{"formula": "AgNbSiS4", "sg": "R-3m", "xc": "ML-r2SCAN+rVV10", "r.m.s. Fermi speed [×10⁵ m/s]": 3.48}
{"formula": "Fe6AlY17Ca3", "sg": "Cmmm", "xc": "ML-r²SCAN", "r.m.s. Fermi speed [×10⁵ m/s]": 1.62}
{"formula": "Ni5Co5In2", "sg": "R-3m", "xc": "ML-r²SCAN", "r.m.s. Fermi speed [×10⁵ m/s]": 3.63}
{"formula": "Ir4CaSb2", "sg": "P4_2/mnm", "xc": "ML-r²SCAN", "r.m.s. Fermi speed [×10⁵ m/s]": 4.29}
{"formula": "In2Ga4Mn", "sg": "Cmmm", "xc": "ML-r²SCAN", "r.m.s. Fermi speed [×10⁵ m/s]": 6.95}
{"formula": "La8Zn3GeMo4Se6", "sg": "Ima2", "xc": "ML-r²SCAN", "r.m.s. Fermi speed [×10⁵ m/s]": 2.39}
{"formula": "Zr2I7", "sg": "Cmcm", "xc": "ML-r²SCAN", "r.m.s. Fermi speed [×10⁵ m/s]": 3.13}
{"formula": "Al5Pd2Ba", "sg": "P2_1", "xc": "ML-r²SCAN", "r.m.s. Fermi speed [×10⁵ m/s]": 6.43}
{"formula": "TaVRu", "sg": "Cm", "xc": "ML-r²SCAN", "r.m.s. Fermi speed [×10⁵ m/s]": 4.47}
{"formula": "LaCa3Te2Se2", "sg": "I-4m2", "xc": "ML-r2SCAN+rVV10", "r.m.s. Fermi speed [×10⁵ m/s]": 4.85}
{"formula": "Ca5TiGa6Ag2Ru4", "sg": "I4/mcm", "xc": "ML-r²SCAN", "r.m.s. Fermi speed [×10⁵ m/s]": 3.55}
{"formula": "ZnMg6In", "sg": "P-3m1", "xc": "ML-r²SCAN", "r.m.s. Fermi speed [×10⁵ m/s]": 10.4}
{"formula": "Pd3In2S2", "sg": "R-3m", "xc": "ML-r²SCAN", "r.m.s. Fermi speed [×10⁵ m/s]": 3.97}
{"formula": "Ca5Ga3Co2Ir", "sg": "Cmce", "xc": "ML-r²SCAN", "r.m.s. Fermi speed [×10⁵ m/s]": 2.64}
{"formula": "AgTm3C", "sg": "Pnma", "xc": "ML-r²SCAN", "r.m.s. Fermi speed [×10⁵ m/s]": 2.32}
{"formula": "Zn2Zr15Y2", "sg": "R-3m", "xc": "ML-r²SCAN", "r.m.s. Fermi speed [×10⁵ m/s]": 1.97}
{"formula": "Hf3Te4", "sg": "Cmmm", "xc": "ML-r²SCAN", "r.m.s. Fermi speed [×10⁵ m/s]": 4.60}
{"formula": "Bi2Sb3P3", "sg": "C2/c", "xc": "ML-r2SCAN+rVV10", "r.m.s. Fermi speed [×10⁵ m/s]": 6.06}
{"formula": "SmAs2W2", "sg": "I4/mmm", "xc": "ML-r²SCAN", "r.m.s. Fermi speed [×10⁵ m/s]": 5.22}
{"formula": "Cu12Au3Ni", "sg": "P4/mmm", "xc": "ML-r²SCAN", "r.m.s. Fermi speed [×10⁵ m/s]": 8.7}
{"formula": "Ir2ScB2", "sg": "I4/mmm", "xc": "ML-r²SCAN", "r.m.s. Fermi speed [×10⁵ m/s]": 6.58}
{"formula": "GaRhCaSr", "sg": "R3m", "xc": "ML-r2SCAN+rVV10", "r.m.s. Fermi speed [×10⁵ m/s]": 5.13}
{"formula": "Pt3InBa2", "sg": "P4/mmm", "xc": "ML-r²SCAN", "r.m.s. Fermi speed [×10⁵ m/s]": 6.58}
{"formula": "NiSc2Si3", "sg": "P6/mmm", "xc": "ML-r²SCAN", "r.m.s. Fermi speed [×10⁵ m/s]": 4.40}